At the ML-r2SCAN level, Ti4CoNi (space group R-3) shows a shear modulus of 43.1 GPa.
At the ML-HSE06 level, CsLi2BN2 (space group I4/mmm) shows an electronic permittivity of 3.47.
At the ML-DD-RSH-CAM level, La_Ba in Mg4BaO5 (space group I4/m) (remark: further charges may be stable) shows a transition level above valence band (+1/0) of 5.55 eV.
At the ML-r2SCAN+rVV10 level, trigonal CaO2H2 (0001) with a MgCu2-type ScNi2 (111) overlayer (remark: this method failed a lab check) shows a work of separation of 1.29 J/m².